Machine-learning estimates, not calculations

formula, method, remark, work of separation [J m⁻²]
orthorhombic antiperovskite Ba3GeO (010) covered by face-centered cubic Th (100), ML-r2SCAN+rVV10, this method failed a lab check: work of separation, 1
hexagonal PbI2 (0001) [4H polytype] covered by hexagonal Hf5Ge3 (10-11), ML-r2SCAN+rVV10, this method failed a lab check: work of separation, 1
tetragonal SrGa4 (101) covered by orthorhombic VB (001), ML-r2SCAN+rVV10, -, 3.3
monoclinic MoO2 (010) covered by rhombohedral Bi3Se4 (0001), ML-r2SCAN+rVV10, -, 0.3